Properties predicted by machine learning for known or invented materials

Calculations on silver diphosphide [C2/c] with ML-r²SCANh yield a total (electronic + ionic) dielectric constant of 12.8. Calculations on TlAsF<sub>4</sub> [Pnma] with ML-r²SCAN yield a total (electronic + ionic) dielectric constant of 12.2. Calculations on Ca<sub>4</sub>V<sub>3</sub>O<sub>7</sub> [R-3] with ML-r²SCAN+U and HSE06 yield a total (electronic + ionic) dielectric constant of 10.7. Calculations on V<sub>2</sub>Zn<sub>3</sub>O<sub>8</sub> [P2] with ML-r²SCAN+U and HSE06 yield a total (electronic + ionic) dielectric constant of 11.0. With ML-r²SCAN+U and HSE06, we obtain for KCe2CoCl4F6 [C2] a total (electronic + ionic) dielectric constant of 10.6. Calculations on AgNdW<sub>2</sub>O<sub>8</sub> [P2/c] with ML-HSE yield a total (electronic + ionic) dielectric constant of 14.2. Calculations on ZnIn<sub>2</sub>GeN<sub>4</sub> [I-42m] with ML-r²SCAN yield a total (electronic + ionic) dielectric constant of 12.4. Calculations on AgScZrS<sub>4</sub> [Imma] with ML-r²SCAN yield a total (electronic + ionic) dielectric constant of 24.1. Calculations on calcium monoselenide [Fm-3m] with ML-r²SCAN and r²SCAN+rVV10 yield a total (electronic + ionic) dielectric constant of 10.5. With ML-r²SCAN, we obtain for Ca<sub>2</sub>Ga<sub>3</sub>W<sub>3</sub>O<sub>11</sub> [Cm] a total (electronic + ionic) dielectric constant of 12.3. With ML-r²SCAN and r²SCAN+rVV10, we obtain for BaMgTe<sub>4</sub> [P4/nbm] a total (electronic + ionic) dielectric constant of 12.7. With ML-r²SCAN+U and HSE06, we obtain for BaNi<sub>4</sub>O<sub>8</sub> [R-3m] a total (electronic + ionic) dielectric constant of 10.4. Calculations on C7H7IN2O [C2/c] with ML-r²SCAN yield a total (electronic + ionic) dielectric constant of 4.61. Calculations on cadmium aluminum sulfide [Cmcm] with ML-r²SCAN yield a total (electronic + ionic) dielectric constant of 8.0. Calculations on NaBiGeO4 [Pnma] with ML-r²SCAN and HSE06 yield a total (electronic + ionic) dielectric constant of 13.8. With ML-r²SCAN and HSE06, we obtain for La<sub>2</sub>MgIrO<sub>6</sub> [R-3] a total (electronic + ionic) dielectric constant of 24.3. With ML-r²SCAN, we obtain for Li<sub>3</sub>Ti<sub>4</sub>Nb<sub>4</sub>AlO<sub>21</sub> [P1] a total (electronic + ionic) dielectric constant of 34.8. With ML-r²SCAN and r²SCAN+rVV10, we obtain for HgCaTe<sub>2</sub> [Pmn2<sub>1</sub>] a total (electronic + ionic) dielectric constant of 15.7. Calculations on Hf7Ti7Al2Si2O35 [P21/m] with ML-r²SCAN+D4 yield a total (electronic + ionic) dielectric constant of 22.4. With ML-r²SCAN and r²SCAN+rVV10, we obtain for CaLaCuS3 [Fmm2] a total (electronic + ionic) dielectric constant of 16.1. With ML-r²SCAN and HSE06, we obtain for Y<sub>2</sub>Cu<sub>2</sub>O<sub>5</sub> [C2/m] a total (electronic + ionic) dielectric constant of 15.1. With ML-r²SCAN, we obtain for Li<sub>3</sub>Mn<sub>6</sub>In<sub>2</sub>GaSe<sub>12</sub> [I-42m] a total (electronic + ionic) dielectric constant of 8.5. With ML-r²SCAN, we obtain for Mg<sub>2</sub>DySbO<sub>6</sub> [P2<sub>1</sub>/c] a total (electronic + ionic) dielectric constant of 17.4. Calculations on Ag2NiO2 [Immm] with ML-r²SCAN and HSE06 yield a total (electronic + ionic) dielectric constant of 14.7. Calculations on AgAs<sub>3</sub>O<sub>8</sub> [Cm] with ML-r²SCAN yield a total (electronic + ionic) dielectric constant of 10.9. Calculations on SrZr7Si9S26 [P-1] with ML-r²SCAN+rVV10 yield a total (electronic + ionic) dielectric constant of 12.4. With ML-r²SCAN, we obtain for barium metaniobate [P2<sub>1</sub>] a total (electronic + ionic) dielectric constant of 53.2. With ML-r²SCAN+U, with HSE06's ε∞, we obtain for Ca<sub>6</sub>MnO<sub>8</sub> [Fm-3m] a total (electronic + ionic) dielectric constant of 11.4. With ML-r²SCAN, we obtain for HfIn<sub>2</sub>GaO<sub>6</sub> [P2<sub>1</sub>] a total (electronic + ionic) dielectric constant of 24.2. With ML-r²SCAN, we obtain for Y<sub>2</sub>Lu<sub>4</sub>Al<sub>3</sub>N<sub>9</sub> [C2/c] a total (electronic + ionic) dielectric constant of 31.4. With ML-r²SCAN, we obtain for Sr<sub>2</sub>Al<sub>2</sub>O<sub>5</sub> [Pbca] a total (electronic + ionic) dielectric constant of 10.0. Calculations on yttrium oxytelluride [P-4m2] with ML-r²SCAN yield a total (electronic + ionic) dielectric constant of 18.5.